Source of all values: a machine-learned model estimating the named method's output, not calculations or measurements. Some random noise has been added.

With ML-estimated r2SCAN+rVV10, the work of adhesion (energy per area to part the interface into relaxed surfaces, leaving the impurity where the energy is lower) for the Ni(001)/SrO(001) (rock salt structure) interface after the addition of N at 7.6 atoms per nm² (remark: this method failed a lab check: a work of adhesion's change between two substrates) is 0.91 J/m².
The short answer is that the ML-estimated r2SCAN interfacial work of separation (both surfaces relaxed, impurity retained by the one that binds it more strongly) for a film of Pt3Sn(111) on InTaO4(010) (wolframite structure) with 1/3 ML of C at the interface (remark: not checked against measurements) is about 1.0 J/m².
The predicted work of separation (relaxed, with the impurity staying on whichever surface gives the lower energy) for the Mo(110)/Mo-ended cubic perovskite-type SrMoO3(001) stack with 1.3e15 Cl atoms per square centimetre between the layers (remark: not checked against measurements), using ML-estimated r2SCAN, is 1.4 J/m2.
The short answer is that the ML-estimated r2SCAN impurity-modified work of separation for an overlayer of Pd(111) on baddeleyite-type ZrO2(-111) with 4.5e14 atoms/cm² of F at the buried interface (remark: not checked against measurements) is 0.9 J/m2.
ML-estimated r2SCAN | Rh(001) on Si3N4(0001) (β-silicon nitride structure) with 13.0 H atoms per square nanometre between them (remark: not checked against measurements) | work of separation after relaxation | 0.9 J/m²
Estimated impurity-modified work of separation for an overlayer of Cu(111) on rock salt-type ZrN(110) with 3.4e14 Cl atoms per square centimetre at the buried interface (remark: not checked against measurements) (ML-estimated r2SCAN): about 0.02 J/m².
Property: relaxed work of separation (cost per unit area of detaching the film, with the impurity on the more favourable face); system: a film of Bi(0001) on PtSi(111) (MnP structure) with an amount of Al equivalent to 2.00 ML at the interface (remark: this method has passed no lab check, and failed one on pairs that react); ML-estimated r2SCAN+rVV10 value: 0.93 J/m2.
Estimated impurity-modified work of separation for Cu(001) bonded to N-ended TaN(0001) (tungsten carbide structure) with 5.8 atoms/nm² of B in between (remark: this method has passed no lab check, and failed one on pairs that react) (ML-estimated r2SCAN+rVV10): 2.0 J/m2.
The ML-estimated r2SCAN value of the work of separation (relaxed separated slabs minus the joined interface, per unit area, with the impurity on its preferred side) for the interface between Sn(100) and W2C(111) (ζ-Fe2N structure) containing F at a coverage of 1.00 ML (remark: not checked against measurements) is about 0.03 J/m2.
ML-estimated r2SCAN relaxed work of adhesion for the W(110)/orthorhombic perovskite-type CaZrO3(001) interface with F at an areal density of 3.3 nm^-2 (remark: not checked against measurements): about 1.68 J/m2.
System: Ta-ended tungsten carbide-type TaN(0001) coated with Nb(110), with 12.4 atoms/nm² of O at the boundary (remark: not checked against measurements); functional: ML-estimated r2SCAN; relaxed work of separation (cost per unit area of detaching the film, with the impurity on the more favourable face): 1.70 J/m2.
The entry for the Al3Sc(111)/Al-ended V2AlC(0001) (211 MAX structure) interface with F impurities at 6.4e14 cm⁻² (remark: not checked against measurements) records the ML-estimated r2SCAN relaxed adhesion energy (work per area to split the interface, minimized over which surface keeps the impurity) as about 0.8 J/m².
